Surrogate-model predictions

Calculations on Cu(001) on NaCl(110) (rock salt structure) with surrogate r2SCAN+rVV10 (remark: this method failed a lab check: a work of adhesion's change between two substrates) yield a W_sep of 0.59 J/m2.
Calculations on CdTe(111)B (F4̄3m)/CaMg₂N₂(0001) (P3̄m1) with surrogate r2SCAN+rVV10 yield a W_sep of 0.8 J/m2.
Calculations on Fe₂O₃(101̄1) (R3̄c)/Ca₂Ge(001) (Pnma) with surrogate r2SCAN+rVV10 yield a W_sep of 2.58 J/m2.
Calculations on Ag₃Sn(021) (Pmmn)/ZrB₂(101̄1) (P6/mmm) with surrogate r2SCAN+rVV10 yield a W_sep of 2.08 J/m2.
Calculations on Nb₅Ge₃(110) (I4/mcm)/Nb₃Al₂C(110) (P4₁32) with surrogate r2SCAN+rVV10 yield a W_sep of 4.17 J/m2.
Calculations on I4122 CdAs2(100) on Cmcm BaZnOS(011) with surrogate r2SCAN+rVV10 yield a W_sep of 0.74 J/m2.
Calculations on Ru(0001) (P6₃/mmc)/SnO₂(100) (P4₂/mnm) with surrogate r2SCAN+rVV10 (remark: this method failed a lab check: work of separation) yield a W_sep of 2.08 J/m2.
Calculations on BaTiO₃(100) (Amm2)/La₂O₂Se(011̄1) (P3̄m1) with surrogate r2SCAN+rVV10 yield a W_sep of 1.49 J/m2.